Estimates for ideal, clean interfaces

When HfTe2(0001) [P-3m1]/Hf5Ge3(0001) [P6_3/mcm] is calculated with ML-estimated r2SCAN+rVV10, the work of separation is 1.5 J/m².
We ran ML-estimated r2SCAN+rVV10 on LaCuO3(11-20) [R-3c]/Ir3Si(001) [I4/mcm] and found that its work of separation is 3.3 J/m².
We ran ML-estimated r2SCAN+rVV10 on In(001) [I4/mmm]/Cu3Au(100) [Pm-3m] and found that its work of separation is 2.3 J/m².
We ran ML-estimated r2SCAN+rVV10 on Im-3m Na(110) on Pm-3m ScF3(100) (remark: this method failed a lab check: work of separation) and found that its work of separation is 0.6 J/m².
When Pm-3m FeNi3(100) on P63/mmc Re(10-11) is calculated with ML-estimated r2SCAN+rVV10, the work of separation is 6 J/m².
We ran ML-estimated r2SCAN+rVV10 on Al(110) [Fm-3m]/Li2S(110) [Fm-3m] (remark: this method failed a lab check: work of separation) and found that its work of separation is 0.9 J/m².
When K2O(110) [Fm-3m]/TaRuSb(110) [F-43m] is calculated with ML-estimated r2SCAN+rVV10, the work of separation is 2.5 J/m².
We ran ML-estimated r2SCAN+rVV10 on I4/mcm Ir3Si(110) on P-3m1 SnS2(0001) (remark: this method failed a lab check: work of separation) and found that its work of separation is 1.9 J/m².
When ScS(100) [Fm-3m]/Cu6Sn5(001) [C2/c] is calculated with ML-estimated r2SCAN+rVV10, the work of separation is 1.1 J/m².
When LuIr2(110) [Fd-3m]/Hf3Ge2(110) [P4/mbm] is calculated with ML-estimated r2SCAN+rVV10, the work of separation is 5.1 J/m².
When CdBr2(0001) [P6_3mc] [4H polytype]/SrGd2O4(001) [Pnma] is calculated with ML-estimated r2SCAN+rVV10, the work of separation is 0.3 J/m².
We ran ML-estimated r2SCAN+rVV10 on P63/mmc Co(10-10) on Fm-3m RbF(100) (remark: this method failed a lab check: work of separation) and found that its work of separation is 0.5 J/m².